# Predictions of a model fitted to DFT for known or invented materials (not calculations)

ML-r2SCAN run on rhombohedral RaFeZnGa2 [R32, no. 155] finished: figure of merit ρ_0λ = 112 ×10⁻¹⁶ Ω m²
ML-r2SCAN run on orthorhombic NiCuLu2 [Pmma, no. 51] finished: figure of merit ρ_0λ = 12.2 ×10⁻¹⁶ Ω m²
ML-r2SCAN run on ScHf2Ni2Pd2As4 [Pm] finished: figure of merit ρ_0λ = 43.3 ×10⁻¹⁶ Ω m²
ML-r2SCAN run on cubic ZrFe4Bi [F-43m, no. 216] finished: figure of merit ρ_0λ = 36.3 ×10⁻¹⁶ Ω m²
ML-r2SCAN run on AgFeCo4Se8 [F-43m] finished: figure of merit ρ_0λ = 92 ×10⁻¹⁶ Ω m²
ML-r2SCAN run on tetragonal Gd(HfO3)2 [I-42d, no. 122] finished: figure of merit ρ_0λ = 38.9 ×10⁻¹⁶ Ω m²
ML-r2SCAN run on inverse Heusler Fe2MnGa finished: figure of merit ρ_0λ = 10.0 ×10⁻¹⁶ Ω m²
ML-r2SCAN+rVV10 run on monoclinic Ni5PdGe12 [C2/m, no. 12] finished: figure of merit ρ_0λ = 16.1 ×10⁻¹⁶ Ω m²
ML-r2SCAN run on hexagonal ScPdAg [P63/mmc, no. 194] finished: figure of merit ρ_0λ = 12.3 ×10⁻¹⁶ Ω m²
ML-r2SCAN run on trigonal Ti2Cu4Zn3 [P-3m1, no. 164] finished: figure of merit ρ_0λ = 17.9 ×10⁻¹⁶ Ω m²
ML-r2SCAN run on monoclinic Ba6Pt3Ge [P21/m, no. 11] finished: figure of merit ρ_0λ = 64.7 ×10⁻¹⁶ Ω m²
ML-r2SCAN run on Y3CuZn2 [P4/mmm] finished: figure of merit ρ_0λ = 14.0 ×10⁻¹⁶ Ω m²
ML-r2SCAN run on tetragonal Ca3ZrGa12 [P4/mmm, no. 123] finished: figure of merit ρ_0λ = 12.7 ×10⁻¹⁶ Ω m²
ML-r2SCAN run on rhombohedral Ba12IrLi6 [R-3, no. 148] finished: figure of merit ρ_0λ = 62.1 ×10⁻¹⁶ Ω m²
ML-r2SCAN run on orthorhombic Zr2Ti6MnGa6 [Immm, no. 71] finished: figure of merit ρ_0λ = 30.0 ×10⁻¹⁶ Ω m²
ML-r2SCAN run on orthorhombic Sr6Ga5 [Immm, no. 71] finished: figure of merit ρ_0λ = 37.6 ×10⁻¹⁶ Ω m²
ML-r2SCAN run on hexagonal LaCaPt [P-62m, no. 189] finished: figure of merit ρ_0λ = 20.8 ×10⁻¹⁶ Ω m²
ML-r2SCAN run on orthorhombic La13Y2Mg5Sn2 [Cmcm, no. 63] finished: figure of merit ρ_0λ = 36.4 ×10⁻¹⁶ Ω m²
ML-r2SCAN run on Ba20Mg2CoAg4Rh4 [P4/nmm] finished: figure of merit ρ_0λ = 57.8 ×10⁻¹⁶ Ω m²
ML-r2SCAN run on tetragonal CaBi2NiO [P4/mmm, no. 123] finished: figure of merit ρ_0λ = 16.0 ×10⁻¹⁶ Ω m²
ML-r2SCAN run on Sr12Zn6Sn [Im-3] finished: figure of merit ρ_0λ = 48.5 ×10⁻¹⁶ Ω m²
ML-r2SCAN run on triclinic MnNb2V2Ga4Co5 [P1, no. 1] finished: figure of merit ρ_0λ = 45.1 ×10⁻¹⁶ Ω m²
ML-r2SCAN run on tetragonal Sc4TeAl3 [P4/mmm, no. 123] finished: figure of merit ρ_0λ = 23.6 ×10⁻¹⁶ Ω m²
ML-r2SCAN run on tetragonal La5NiGa4 [P4/mmm, no. 123] finished: figure of merit ρ_0λ = 22.6 ×10⁻¹⁶ Ω m²